Estimated by a model fitted to DFT

Crystal; Theory; Remark; Work of separation [J/m²]
cubic ZnS (110) on top of cubic LuNiSb (110); ML-estimated r²SCAN+rVV10; -; 1.13
interface between Rh (001) and W-ended tungsten carbide-type WC (0001); ML-estimated r²SCAN+rVV10; this method has passed no lab check, and failed one on pairs that react; 6.04